Task: estimate the ML-DFT-r2SCAN result for amorphous B55Sr45 oxide (remark: a learned potential made the glass).
Answer: zero-frequency dielectric constant 9

Q: What does ML-DFT-r2SCAN give for Ta–Sr–O glass (19.5 at.% Ta, 15.9 at.% Sr and 64.6 at.% O) (remark: a learned potential made the glass)?
A: The zero-frequency dielectric constant is 14.

Task: estimate the ML-DFT-r2SCAN result for Zr–Ti–O–N glass (32.3 at.% Zr, 6.2 at.% Ti, 30.8 at.% O and 30.8 at.% N) (remark: a learned potential made the glass).
Answer: zero-frequency dielectric constant 31

Task: estimate the ML-DFT-r2SCAN result for Ge–Zr–Hf–O glass (17.3 at.% Ge, 11.3 at.% Zr, 4.7 at.% Hf and 66.7 at.% O) (remark: a learned potential made the glass).
Answer: zero-frequency dielectric constant 13

Task: estimate the ML-DFT-r2SCAN result for Sn–Si–O glass (31 at.% Sn, 2.3 at.% Si and 66.7 at.% O) (remark: a learned potential made the glass).
Answer: zero-frequency dielectric constant 14

Task: estimate the ML-DFT-r2SCAN result for AsSbSe glass (atomic ratio As:Sb:Se = 28:14:58) (remark: a learned potential made the glass).
Answer: zero-frequency dielectric constant 16

Task: estimate the ML-DFT-r2SCAN result for Si–In–Hf–O glass (25.6 at.% Si, 4.8 at.% In, 3.8 at.% Hf and 65.9 at.% O) (remark: a learned potential made the glass).
Answer: zero-frequency dielectric constant 5.9

Task: estimate the ML-DFT-r2SCAN result for Al–B–Si–O–N glass (17.4 at.% Al, 15.6 at.% B, 10.4 at.% Si, 28.8 at.% O and 27.7 at.% N) (remark: a learned potential made the glass).
Answer: zero-frequency dielectric constant 7.2

Task: estimate the ML-DFT-r2SCAN result for amorphous Si82B7Mg6Zr5 oxide (remark: a learned potential made the glass).
Answer: zero-frequency dielectric constant 4.4

Q: What does ML-DFT-r2SCAN give for amorphous Ca54Y26Si20 oxide (remark: a learned potential made the glass)?
A: The zero-frequency dielectric constant is 13.

Q: What does ML-DFT-r2SCAN give for Zn–Ge–Te–O glass (23.5 at.% Zn, 14 at.% Ge, 3.7 at.% Te and 58.8 at.% O) (remark: a learned potential made the glass)?
A: The zero-frequency dielectric constant is 11.

Task: estimate the ML-DFT-r2SCAN result for GaTeSe glass (atomic ratio Ga:Te:Se = 32:21:47) (remark: a learned potential made the glass).
Answer: zero-frequency dielectric constant 14

Task: estimate the ML-DFT-r2SCAN result for amorphous Si50Ti50 oxide (remark: a learned potential made the glass).
Answer: zero-frequency dielectric constant 9

Task: estimate the ML-DFT-r2SCAN result for Si–Al–Sr–O glass (24 at.% Si, 8.6 at.% Al, 3.2 at.% Sr and 64.2 at.% O) (remark: a learned potential made the glass).
Answer: zero-frequency dielectric constant 5.4

Q: What does ML-DFT-r2SCAN give for amorphous Ta55Ti20Ge19Ir6 oxide (remark: a learned potential made the glass)?
A: The zero-frequency dielectric constant is 17.

Q: What does ML-DFT-r2SCAN give for Ga–Sn–In–Zn–O glass (15.1 at.% Ga, 11.2 at.% Sn, 8.1 at.% In, 4.2 at.% Zn and 61.4 at.% O) (remark: a learned potential made the glass)?
A: The zero-frequency dielectric constant is 14.

Q: What does ML-DFT-r2SCAN give for La–Zr–Hf–O glass (30.3 at.% La, 5 at.% Zr, 3.1 at.% Hf and 61.6 at.% O) (remark: a learned potential made the glass)?
A: The zero-frequency dielectric constant is 26.

Task: estimate the ML-DFT-r2SCAN result for amorphous Se56Te44 (remark: a learned potential made the glass).
Answer: zero-frequency dielectric constant 23

Task: estimate the ML-DFT-r2SCAN result for amorphous Y63Ta24P13 oxide (remark: a learned potential made the glass).
Answer: zero-frequency dielectric constant 17

Task: estimate the ML-DFT-r2SCAN result for amorphous Si69Ca22Y9 oxynitride with 29% N (remark: a learned potential made the glass).
Answer: zero-frequency dielectric constant 9

Q: What does ML-DFT-r2SCAN give for Al–La–O glass (37.2 at.% Al, 2.8 at.% La and 60 at.% O) (remark: a learned potential made the glass)?
A: The zero-frequency dielectric constant is 10.

Task: estimate the ML-DFT-r2SCAN result for amorphous Ge44Sn6Te50 (remark: a learned potential made the glass).
Answer: zero-frequency dielectric constant 36

Q: What does ML-DFT-r2SCAN give for Si–Y–Hf–O glass (18.8 at.% Si, 13.1 at.% Y, 3.6 at.% Hf and 64.5 at.% O) (remark: a learned potential made the glass)?
A: The zero-frequency dielectric constant is 10.

Task: estimate the ML-DFT-r2SCAN result for Si–Mg–O–N glass (27.3 at.% Si, 19 at.% Mg, 14 at.% O and 39.8 at.% N) (remark: a learned potential made the glass).
Answer: zero-frequency dielectric constant 10

Q: What does ML-DFT-r2SCAN give for Si–Sr–O glass (22.5 at.% Si, 16.3 at.% Sr and 61.2 at.% O) (remark: a learned potential made the glass)?
A: The zero-frequency dielectric constant is 8.

Q: What does ML-DFT-r2SCAN give for amorphous Ti71Ni29 oxide (remark: a learned potential made the glass)?
A: The zero-frequency dielectric constant is 27.

Task: estimate the ML-DFT-r2SCAN result for amorphous In55Fe23Al22 oxide (remark: a learned potential made the glass).
Answer: zero-frequency dielectric constant 14

Task: estimate the ML-DFT-r2SCAN result for Al–Si–Y–O–N glass (23.5 at.% Al, 10.4 at.% Si, 6 at.% Y, 50.5 at.% O and 9.6 at.% N) (remark: a learned potential made the glass).
Answer: zero-frequency dielectric constant 9

Q: What does ML-DFT-r2SCAN give for amorphous Zn71Ag29 oxide (remark: a learned potential made the glass)?
A: The zero-frequency dielectric constant is 14.

Q: What does ML-DFT-r2SCAN give for Te–Zr–Al–O glass (15.7 at.% Te, 9.8 at.% Zr, 9.4 at.% Al and 65.1 at.% O) (remark: a learned potential made the glass)?
A: The zero-frequency dielectric constant is 15.

Q: What does ML-DFT-r2SCAN give for amorphous B37Si32Y31 oxynitride with 13% N (remark: a learned potential made the glass)?
A: The zero-frequency dielectric constant is 9.

Q: What does ML-DFT-r2SCAN give for BaTe glass (atomic ratio Ba:Te = 35:65) (remark: a learned potential made the glass)?
A: The zero-frequency dielectric constant is 20.